Machine-learning estimates, not calculations

formula	theory	remark	result
film of hexagonal K₃As(101̄1) on tetragonal BiOCl(001)	surrogate r2SCAN+rVV10	-	work per unit area to separate the interface into two free surfaces 0.5 J/m2
film of FeB-type ZrGe(010) on L21 Co₂FeAl(111)	surrogate r2SCAN+rVV10	-	work per unit area to separate the interface into two free surfaces 3.98 J/m2
P4/mbm Mo3B2(100) on Fd-3m LaMg2(111)	surrogate r2SCAN+rVV10	-	work per unit area to separate the interface into two free surfaces 3.09 J/m2
film of hexagonal ScTe(101̄1) on hexagonal NbN(101̄0)	surrogate r2SCAN+rVV10	-	work per unit area to separate the interface into two free surfaces 2.17 J/m2
film of tetragonal BaSe₃(001) on tetragonal SrO₂(001)	surrogate r2SCAN+rVV10	-	work per unit area to separate the interface into two free surfaces 0.26 J/m2
Ta-ended Ta₂N(0001) covered by Nb(110)	surrogate r2SCAN+rVV10	this method has passed no lab check, and failed one on pairs that react	reversible work per unit area to separate the interface into two free surfaces 5.5 J/m2
film of hexagonal perovskite Ba₅Ta₄O₁₅(0001) on cubic SrCl₂(111)	surrogate r2SCAN+rVV10	-	work per unit area to separate the interface into two free surfaces 0.26 J/m2
film of 413 MAX phase AlTi₄N₃(0001) on hexagonal AlB₂(101̄1)	surrogate r2SCAN+rVV10	-	work per unit area to separate the interface into two free surfaces 4.81 J/m2
Pmmn Cu3Al(001) on Fm-3m Ni(100)	surrogate r2SCAN+rVV10	-	work per unit area to separate the interface into two free surfaces 4.13 J/m2
Fm-3m MgO(100) on Fm-3m CaO(100)	surrogate r2SCAN+rVV10	-	work per unit area to separate the interface into two free surfaces 0.49 J/m2
Fm-3m ThN(110) on P63/mmc NiSb(10-11)	surrogate r2SCAN+rVV10	-	work per unit area to separate the interface into two free surfaces 2.74 J/m2
film of tetragonal HfH₂(101) on tetragonal Sr₂TiO₄(110)	surrogate r2SCAN+rVV10	this method failed a lab check: work of separation	work per unit area to separate the interface into two free surfaces 1.24 J/m2
film of α-Pt₂Si(112) on monazite-type LaVO₄(010)	surrogate r2SCAN+rVV10	this method failed a lab check: work of separation	work per unit area to separate the interface into two free surfaces 0.79 J/m2
film of tetragonal TiAlN₂(001) [rock salt (100)] on fcc Pt(110)	surrogate r2SCAN+rVV10	-	work per unit area to separate the interface into two free surfaces 4.03 J/m2
Pm-3m PrMg(110) on P4mm BaTiO3(100)	surrogate r2SCAN+rVV10	this method failed a lab check: work of separation	work per unit area to separate the interface into two free surfaces 2.39 J/m2
I-42d CdSiAs2(110) on P21/c LaVO4(010)	surrogate r2SCAN+rVV10	-	work per unit area to separate the interface into two free surfaces 0.91 J/m2
film of hexagonal Ru(0001) on A15 Nb₃Au(110)	surrogate r2SCAN+rVV10	-	work per unit area to separate the interface into two free surfaces 5.44 J/m2
film of hexagonal Ti(101̄1) on orthorhombic Al₄CO₄(010)	surrogate r2SCAN+rVV10	this method failed a lab check: work of separation	work per unit area to separate the interface into two free surfaces 1.98 J/m2
Pm-3m MgAu(111) on F-43m GaP(111)B	surrogate r2SCAN+rVV10	this method failed a lab check: work of separation	work per unit area to separate the interface into two free surfaces 1.84 J/m2
Pnna GeAsSe(001) on P-1 HfZrO4(001) [baddeleyite (001)]	surrogate r2SCAN+rVV10	-	work per unit area to separate the interface into two free surfaces 0.51 J/m2
film of M'-GdTaO₄(001) on cubic Cu₃TaS₄(110)	surrogate r2SCAN+rVV10	-	work per unit area to separate the interface into two free surfaces 0.66 J/m2
film of tetragonal TiAl₃(001) on orthorhombic Ag₂SO₄(111)	surrogate r2SCAN+rVV10	this method failed a lab check: work of separation	work per unit area to separate the interface into two free surfaces 2.06 J/m2
P63/mmc Ta2GaC(0001) on P3121 IrGe4(10-11)	surrogate r2SCAN+rVV10	-	work per unit area to separate the interface into two free surfaces 3.75 J/m2
P6/mmm SrPd5(0001) on P63/mmc Ho(0001)	surrogate r2SCAN+rVV10	-	work per unit area to separate the interface into two free surfaces 4.52 J/m2
In(101) on LiAlO2(100) (γ-LiAlO2 structure)	surrogate r2SCAN+rVV10	this method failed a lab check: a work of adhesion's change between two substrates	reversible work per unit area to separate the interface into two free surfaces 0.36 J/m2
film of monoclinic NbSb₂(101̄) on D022 NbGa₃(001)	surrogate r2SCAN+rVV10	-	work per unit area to separate the interface into two free surfaces 1.75 J/m2
film of orthorhombic ZnGeN₂(010) on SiO₂(001) [P4₃2₁2]	surrogate r2SCAN+rVV10	-	work per unit area to separate the interface into two free surfaces 2.7 J/m2
film of B2 HoRh(110) on trigonal SrMg₂Bi₂(101̄1)	surrogate r2SCAN+rVV10	this method failed a lab check: work of separation	work per unit area to separate the interface into two free surfaces 1.29 J/m2
film of rutile IrO₂(101) on cubic LaRu₂(111)	surrogate r2SCAN+rVV10	-	work per unit area to separate the interface into two free surfaces 3.47 J/m2
film of tetragonal AgInSe₂(101) on cubic LiI(110)	surrogate r2SCAN+rVV10	-	work per unit area to separate the interface into two free surfaces 0.31 J/m2
film of MAX-phase V₂GaC(0001) on orthorhombic SrSn(001)	surrogate r2SCAN+rVV10	-	work per unit area to separate the interface into two free surfaces 2.1 J/m2
film of tetragonal Ir₃Si(110) on L12 NbRh₃(100)	surrogate r2SCAN+rVV10	-	work per unit area to separate the interface into two free surfaces 7.06 J/m2